Approximate values: calculated results with some random noise added.

For the CdSe(110) (F-43m)/GeTe(11-20) (R3m) heterojunction, we find the approximate r2SCAN+rVV10 with HSE06 band edges band offset VBM(CdSe) − VBM(GeTe) to be about -2.1 eV.
Method: approximate r2SCAN+rVV10 with HSE06 band edges; property: band offset VBM(BAs) − VBM(Pr2O2Se); structure: F-43m BAs(110) on P-3m1 Pr2O2Se(01-11) (remark: 4f levels left out); value: 0.1 eV.
The short answer is that the approximate r2SCAN+rVV10 with HSE06 band edges band offset VBM(Ga2AsP) − VBM(Bi2TeO6) for the Ga2AsP(001) (P-4m2) [zincblende (100)]/Bi2TeO6(010) (Cmce) heterojunction is 2.6 eV.
The approximate r2SCAN+rVV10 with HSE06 band edges result for the band offset VBM(Ga2O3) − VBM(MnO2) of C2/m Ga2O3(100) on P42/mnm MnO2(110) is 0.70 eV.
In the approximate r2SCAN+rVV10 with HSE06 band edges description of F-43m GaAs(111)B on Pmn21 Cu2HgSiSe4(010), the band offset VBM(GaAs) − VBM(Cu2HgSiSe4) is about 0.61 eV.
What does approximate r2SCAN+rVV10 with HSE06 band edges give for the band offset VBM(NaCl) − VBM(HfGeTe4) of the NaCl(110) (Fm-3m)/HfGeTe4(010) (Cmc21) heterojunction? about -4.1 eV.
The table lists the approximate r2SCAN+rVV10 with HSE06 band edges band offset VBM(Zn2SnO4) − VBM(ZnTe) for the Zn2SnO4(010) (Imma) [spinel (110)]/ZnTe(110) (F-43m) heterojunction as -1.8 eV.
If you need the band offset VBM(BP) − VBM(CdSe) for the BP(100) (F-43m)/CdSe(10-10) (P63mc) heterojunction, approximate r2SCAN+rVV10 with HSE06 band edges gives 1.04 eV.
The table lists the approximate r2SCAN+rVV10 with HSE06 band edges band offset VBM(ZnS) − VBM(GeSe) for F-43m ZnS(110) on Pnma GeSe(001) as about -0.97 eV.
When the MoS2(0001) (R3m)/InSe(0001) (R3m) heterojunction is treated with approximate r2SCAN+rVV10 with HSE06 band edges, the band offset VBM(MoS2) − VBM(InSe) is about 0.09 eV.
